The (011) surface of Hg2Pb3O6 (I212121) (from the bulk band edges) was studied in ML-DFT-r2SCAN, where its VBM depth below vacuum equals 5.5 eV.

the Si$_{6}$H$_{4}$Cl$_{3}$CsN$_{2}$O$_{3}$ (010) surface (P2$_{1}$/m, monoclinic) (from the bulk band edges) was studied in ML-DFT-HSE06, where its VBM depth below vacuum equals 6.1 eV.

the LiSbF$_{6}$ (2$\bar{1}$$\bar{1}$6) surface (R$\bar{3}$, rhombohedral) (from the bulk band edges) was studied in ML-DFT-HSE06, where its VBM depth below vacuum equals 12.1 eV.

Within ML-DFT-HSE06, the KSrSeF (102) surface (P4/nmm, tetragonal) (from the bulk band edges) is found to have a VBM depth below vacuum of 4.5 eV.